# ML estimates for known or invented materials (not calculations)

crystal  symmetry  functional  transverse sound speed [km/s]
tetragonal BeCa₄Se₅  I4̄, no. 82  ML-r2SCAN+rVV10  1.84
SrMnF4  Cmc21  ML-r2SCAN+U  2.42
MoGa4  Cmmm  ML-DFT (r2SCAN)  3.10
monoclinic Sn₂AlBa₂  C2/m, no. 12  ML-DFT (r2SCAN)  1.91
Co8Cu3Al  P4/mmm  ML-DFT (r2SCAN)  3.05
cubic Co₂CuSe₄  Fd3̄m, no. 227  ML-DFT (r2SCAN)  2.37
orthorhombic Sc₄GeP₂  Cmcm, no. 63  ML-DFT (r2SCAN)  3.74
monoclinic InNaRbF₅  C2/c, no. 15  ML-DFT (r2SCAN)  2.00
HfVSe4  C2/m  ML-r2SCAN+rVV10  1.83
Sm2Pd2Sc  P4/mbm  ML-DFT (r2SCAN)  1.61
MgNi2W3O12  P2/c  ML-r2SCAN+U  3.10
Rh4Al3Sb  I4/mmm  ML-DFT (r2SCAN)  2.81
orthorhombic molybdenum oxytrifluoride (MoOF₃)  P2₁2₁2₁, no. 19  ML-r2SCAN+U  2.57
Ga2Ni2Zn  Immm  ML-DFT (r2SCAN)  2.69
monoclinic ZnSiSe₃  C2/m, no. 12  ML-r2SCAN+rVV10  1.96
Ta4Ni3Ru  P21212  ML-DFT (r2SCAN)  2.26
tetragonal SrSb₄Pt₅  P4/mmm, no. 123  ML-DFT (r2SCAN)  1.34
orthorhombic Sn₆NiLu₂  Cmmm, no. 65  ML-DFT (r2SCAN)  2.25
triclinic Au₂Cu₁₃  P1̄, no. 2  ML-DFT (r2SCAN)  2.07
tetragonal Ba₃Mg₄Zn₁₃Ge₂Rh₂  P4/mmm, no. 123  ML-DFT (r2SCAN)  2.15
orthorhombic Ir₂Y₇S₂  Imm2, no. 44  ML-DFT (r2SCAN)  2.37
monoclinic Zn₂La₃Ca₂  C2/m, no. 12  ML-DFT (r2SCAN)  1.81
Mg3Al9In6Ag2  P63/mmc  ML-DFT (r2SCAN)  1.82
cubic IrReHf₂  Fm3̄m, no. 225  ML-DFT (r2SCAN)  2.61